Machine-learning estimates, not calculations

RbLuS₂(101̄1)/RbHoSe₂(101̄4) stack by ML-estimated r²SCAN+rVV10 => work of separation (WoS) 0.37 J/m²
R-3m KTbS2(10-14) on Fm-3m PbF2(110) by ML-estimated r²SCAN+rVV10 => work of separation (WoS) 0.71 J/m²
ZnSnSb₂(100)/CdTe(100) stack by ML-estimated r²SCAN+rVV10 => work of separation (WoS) 0.92 J/m²
interface between TiAl(101) and baddeleyite-type ZrO₂(001) by ML-estimated r²SCAN+rVV10 (remark: this method failed a lab check: a work of adhesion's change between two substrates) => interfacial cleavage energy 2.18 J/m²
Cu(111)/Ag₄SiO₄(101) stack by ML-estimated r²SCAN+rVV10 (remark: this method failed a lab check: work of separation) => work of separation (WoS) 1.91 J/m²
Tb(0001)/BaPd(111) stack by ML-estimated r²SCAN+rVV10 => work of separation (WoS) 1.71 J/m²
TaN(101̄1) [P6̄m2]/Ba₃Nb₂O₈(0001) stack by ML-estimated r²SCAN+rVV10 (remark: this method failed a lab check: work of separation) => work of separation (WoS) 1.25 J/m²
TmAu(111)/Ti₂AlN(0001) stack by ML-estimated r²SCAN+rVV10 => work of separation (WoS) 3.22 J/m²
Ag₂O₃(110)/Bi₂O₃(101̄) stack by ML-estimated r²SCAN+rVV10 => work of separation (WoS) 1.25 J/m²
AuSn₄(010)/LiCoO₂(101̄4) stack by ML-estimated r²SCAN+rVV10 (remark: this method failed a lab check: work of separation) => work of separation (WoS) 0.88 J/m²
Bi₂TeO₅(100)/BaMoO₄(001) stack by ML-estimated r²SCAN+rVV10 => work of separation (WoS) 0.53 J/m²
cubic TaN(100)/cubic GeTe(100) stack by ML-estimated r²SCAN+rVV10 (remark: this method failed a lab check: work of separation) => work of separation (WoS) 1.75 J/m²
Nb(110)/Sm₂O₂Te(103) stack by ML-estimated r²SCAN+rVV10 (remark: this method failed a lab check: work of separation) => work of separation (WoS) 1.92 J/m²
CuAu(110)/ErMg(111) stack by ML-estimated r²SCAN+rVV10 => work of separation (WoS) 3.01 J/m²
Ta₃B₂(100)/BaF₂(110) stack by ML-estimated r²SCAN+rVV10 (remark: this method failed a lab check: work of separation) => work of separation (WoS) 1.14 J/m²
Pm-3m TiRe(110) on Pnnm Zr2Se(100) by ML-estimated r²SCAN+rVV10 => work of separation (WoS) 2.9 J/m²
AlB₂(101̄2)/YMg(100) stack by ML-estimated r²SCAN+rVV10 => work of separation (WoS) 3.29 J/m²
interface between TiN(001) and MgWO₄(010) by ML-estimated r²SCAN+rVV10 (remark: this method failed a lab check: a work of adhesion's change between two substrates) => interfacial cleavage energy 0.75 J/m²
Ru(101̄0)/MgWO₄(110) stack by ML-estimated r²SCAN+rVV10 (remark: this method failed a lab check: work of separation) => work of separation (WoS) 1.46 J/m²
LaCuO₃(112̄0)/Dy₂O₃(110) stack by ML-estimated r²SCAN+rVV10 (remark: this method failed a lab check: work of separation) => work of separation (WoS) 2.1 J/m²
Zr₃Al₃C₅(0001)/Ti₃Ge(101) stack by ML-estimated r²SCAN+rVV10 => work of separation (WoS) 2.68 J/m²
PtSn(101̄0)/CuAlSe₂(110) stack by ML-estimated r²SCAN+rVV10 (remark: this method failed a lab check: work of separation) => work of separation (WoS) 1.19 J/m²
C2/m Ni3Sn4(100) on Fm-3m Co(100) by ML-estimated r²SCAN+rVV10 => work of separation (WoS) 3.18 J/m²
I4/mmm NbPd3(001) on Cmcm ZrSi(010) by ML-estimated r²SCAN+rVV10 => work of separation (WoS) 4.73 J/m²
BP(110)/Ca₃WO₆(010) stack by ML-estimated r²SCAN+rVV10 => work of separation (WoS) 1.64 J/m²
Zr₂InN(0001)/PdF₄(110) stack by ML-estimated r²SCAN+rVV10 (remark: this method failed a lab check: work of separation) => work of separation (WoS) 8.78 J/m²
Y₂C(0001)/ZnO(0001)A stack by ML-estimated r²SCAN+rVV10 (remark: this method failed a lab check: work of separation) => work of separation (WoS) 4.33 J/m²
VB₂(101̄2)/InS(010) stack by ML-estimated r²SCAN+rVV10 (remark: this method failed a lab check: work of separation) => work of separation (WoS) 2.62 J/m²
CuTe(001)/cubic HfO₂(111) stack by ML-estimated r²SCAN+rVV10 (remark: this method failed a lab check: work of separation) => work of separation (WoS) 0.32 J/m²
P-3m1 SrMg2Sb2(0001) on Pn-3m SiC2N4(111) by ML-estimated r²SCAN+rVV10 => work of separation (WoS) 1.09 J/m²
Mg(101̄0)/Mo₂C(010) stack by ML-estimated r²SCAN+rVV10 => work of separation (WoS) 3.06 J/m²
Be(101̄1)/TlInTe₂(110) stack by ML-estimated r²SCAN+rVV10 (remark: this method failed a lab check: work of separation) => work of separation (WoS) 0.98 J/m²